Surrogate-model predictions

Within ML-r2SCAN+rVV10, the Fe(110)/GaP(110) interface (remark: this method failed a lab check: work of separation) is found to have a work of separation of 2.49 J/m².
Within ML-r2SCAN+rVV10, the BaNb4O6(100)/VN(100) interface is found to have a work of separation of 3.53 J/m².
the BaSb2O6(10-12)/Cu2CdSnS4(001) interface was studied in ML-r2SCAN+rVV10, where its work of separation equals 0.77 J/m².
Within ML-r2SCAN+rVV10, the LaBi(100)/MgSc2S4(100) interface (remark: this method failed a lab check: work of separation) is found to have a work of separation of 0.7 J/m².
the LaCuO3(10-14)/GaAs(110) interface was studied in ML-r2SCAN+rVV10 (remark: this method failed a lab check: work of separation), where its work of separation equals 1.97 J/m².
the YbHg(110)/NaYS2(10-14) interface was studied in ML-r2SCAN+rVV10 (remark: this method failed a lab check: work of separation), where its work of separation equals 0.91 J/m².
Within ML-r2SCAN+rVV10, the Ti6Ge5(010)/Ir3Si(001) interface is found to have a work of separation of 4.67 J/m².
Within ML-r2SCAN+rVV10, the Zr5Te4(100)/Ni2Si(001) interface is found to have a work of separation of 1.88 J/m².
Fd-3m Pd13Te3(111) on P6322 Ni3N(0001) was studied in ML-r2SCAN+rVV10, where its work of separation equals 3.38 J/m².
Within ML-r2SCAN+rVV10, I4/mmm MoSi2(001) on Pa-3 PdSb2(110) is found to have a work of separation of 2.11 J/m².
the In(001)/LaNi2(100) interface was studied in ML-r2SCAN+rVV10, where its work of separation equals 2.34 J/m².
Within ML-r2SCAN+rVV10, a film of Cd(0001) on Ti-ended 312 MAX-type Ti3SiC2(0001) (remark: this method has passed no lab check, and failed one on pairs that react) is found to have a work of separation of 3.06 J/m².